Estimated by a model fitted to DFT

SiC, As interstitial carrying total charge +1, 4H
functional: ML-predicted r2SCAN
migration barrier: 2.31 eV

silicon, Cu on interstitial sites, q = +2
functional: ML-predicted r2SCAN
long-range migration barrier: 0.28 eV